Compound & Theory & Remark & Electron barrier [eV] \\
\hline
rutile RuO$_{2}$(100)/tetragonal SnO(001) interface & ML-r2SCAN+rVV10 with HSE06 band edges & this method failed a lab check & 0.0 \\